Estimated by a model fitted to DFT

Q: What does surrogate HSE06 hybrid DFT give for migration of the vanadium interstitial in Si (singly positive)?
A: The migration barrier is 1.24 eV.

Task: estimate the surrogate HSE06 result for the nearest-neighbour pair of In at a site normally held by Ga and a single Cu interstitial in wurtzite GaN.
Answer: pair binding energy at total charge +1 0.1 eV

Task: estimate the ML-estimated HSE06 result for C at a site normally held by O immediately neighbouring the Ni interstitial in periclase (MgO).
Answer: defect-pair binding energy for C_O(-1) + Ni_i(+1) → C_O–Ni_i(0) 1.96 eV

Q: What does ML-r2SCAN give for the Re_C–V_C complex in charge state -1 in 4H-SiC?
A: The migration barrier is 4.25 eV.